Estimates, from a fitted model

For each compound: ML-estimated atomic volume Ω [Å^3]; ML-estimated fusion temperature [K]; ML-estimated enthalpy of formation [eV per atom]; ML-estimated Young's modulus E [gigapascals]
MgLiZn 17.67 752 -0.15 55
Sc3Sn4Ti4 20.4 1796 -0.60 129
FeH4O4V2 8.19 1121 -1.45 119
CeCuPd3 16.74 1382 -0.59 122
Cl2HMgNa3O8 12.67 753 -1.23 48.6
Ba3O9Re2Sr 15.08 1810 -2.61 137
C4H6RuClO6 11.56 426 -0.73 20.3
La2MgO10Ti3 11.93 1891 -3.50 202
Br6HfNa2 30.8 866 -1.76 17.8
BiGaS5Sr2 24.7 1291 -1.43 61
F3FeHgO3S 14.35 769 -1.71 42.7
NaNi3O24V7W 12.92 1302 -2.15 103
Ag2Se0.97O0.03 20.0 1112 -0.13 36.8
Ca2LaN4Nb 16.19 1979 -1.40 127
PSeCl9 27.5 310 -0.59 12.9
Sr4GaN3S 20.6 1576 -1.16 88
Ti0.95Sn0.05H2 7.54 1273 -0.47 96
FeHoMo3O12 14.92 1386 -2.25 85
Cd2MnO4 11.91 1495 -1.59 132
Cu1.85Ag0.15GeO4 11.13 1340 -1.27 125
Ca3WN3 16.39 1815 -1.02 140
GdHN4O12 12.37 593 -0.88 29.7
Al2Li2Rb2S5 23.5 1146 -1.54 37.5
Ge3Ni (Pm-3m) 16.13 824 -0.12 125